Rough figures, taken from calculations and perturbed at random.

For the β-Al₀.₇₅In₀.₅Ga₀.₇₅O₃/β-AlGa₀.₅In₀.₅O₃ heterojunction, strained to β-Ga₂O₃ (−201), approximate dielectric-dependent hybrid+SOC gives the conduction-band edge of the second layer above that of the first layer as 0.33 eV.
This section concerns substitutional In on Ge site 3, coordinated by 2 Ti, 1 Ge and 2 Si, in atomic layer 1 of the Si₀.₅Ge₀.₅/amorphous Ti₀.₃₃(Si,Ge)0.67 interface (sample 3), whose Φ_Bn shift in approximate HSE06+SOC is about 0.33 eV.
For the Al₂O₃/Zr₃Si interface (remark: a learned potential made the glass), the approximate DFT-r2SCAN unrelaxed interfacial separation energy per unit area is about 2.8 J/m^2.
Estimated E_seg (relative to bulk GaN) for substitutional P on the N site at the Al₀.₂₅Ga₀.₇₅N/GaN(0001) interface (2.85×10¹⁴ per cm²) (approximate DFT-r2SCAN): about 0.01 eV.
System: Ta₃Sn on 6H-SiC (000-1) (remark: this method failed its lab check); functional: approximate r2SCAN with HSE06 band edges; electron barrier height: about 1.37 eV.
The entry for Mg migration by the interstitial mechanism in SnO2 (P42/mnm, rutile, charge +2) records the approximate DFT-r2SCAN migration barrier along [0 0 1] as about 0.13 eV.
With approximate r2SCAN+rVV10 with HSE06 band edges, the conduction-band edge of the top layer above that of the bottom layer for a bilayer with BiTeBr on top of PtSe₂ is about -1.17 eV.
Result for F migration by the vacancy mechanism in Al2O3 (C2/m, θ-phase, on O's site, paired with a vacancy of O, charge +3) (remark: The guest and the vacancy have formal charges of one sign, so they may repel, and be kept together only by the definition), approximate DFT-r2SCAN level, upper bound on the migration barrier in the (1 0 0) plane: 2.25 eV.
For the conduction-band edge of the film above that of the substrate of P-3m1 CaMg2Sb2(0001) on P-3m1 AgScSe2(10-12), approximate r2SCAN+rVV10 with HSE06 band edges yields 0.8 eV.
With the approximate DFT-r2SCAN functional, the E_seg (relative to bulk Si₀.₅Ge₀.₅) for Sb substituting for Ge or Si at the Si₀.₅Ge₀.₅/Si(110) heterointerface (1.19×10¹⁴ per cm²) (remark: the alloy is an ordered stand-in) works out to 0.00 eV.
Within approximate DFT-HSE06, the migration barrier within the (0 0 1) plane for interstitial Ge (Geᵢ) diffusion in bulk 2H-tungsten(IV) sulfide (2+ charge state) (remark: r2SCAN's barrier changed by -0.18 eV from the smaller supercell to the larger, so it may not be converged in the cell's size) comes to 1.30 eV.
System: the GaP₀.₁₂₅As₀.₈₇₅/AlP₀.₅As₀.₅ heterojunction, strained to GaAs (001); functional: approximate HSE06+SOC; valence-band edge of the first layer above that of the second layer: 0.52 eV.
The approximate DFT-HSE06 result for the E_b (neutral pair from neutral constituents, positive = bound) of Mg on B's site next to Mg on B's site in h-BN (P63/mmc) (remark: Mg_B–Mg_B can rearrange into a lower defect) is about 3.38 eV.
The table lists the approximate r2SCAN (VASP, relaxed, k points: 4) Φ_Bn shift for Ga substituting for Si in atomic layer 2 of the interface between amorphous Ti₀.₅₀Si₀.₅₀ and Si (site 2, coordinated by 1 Ti and 4 Si, sample 7) as about 0.00 eV.
With the approximate DFT-r2SCAN functional, the highest transition-state energy among solute hops for diffusion of the Si(La)-V(La) complex in hexagonal lanthanum sesquioxide (2- charge state) (remark: The lowest form's or the saddle's largest moves, in the smaller cell and then in HSE06, add up to over 0.8 Å, so HSE06's value is less sure) works out to about 2.2 eV.
The approximate DFT-HSE06 number for the E_b (Mg(Cu)[+1] + N(O)[0] → (Mg(Cu)–N(O))[+1], positive = bound) of a complex of N replacing O and Mg replacing Cu in cuprite (red copper oxide) (remark: Mg_Cu–N_O(+1) has rearranged away from the named sites) is about 0.62 eV.
In the case of a complex of W replacing Hf and Sr replacing Hf in monoclinic ordered Hf₀.₅Zr₀.₅O₂ (#7, an ordered alloy) (remark: the host may rearrange around Sr_Hf–W_Hf(+3); the host may rearrange around Sr_Hf–W_Hf(+2)), the (+3/+2) level relative to the valence band maximum from approximate DFT-HSE06 is about -0.4 eV.
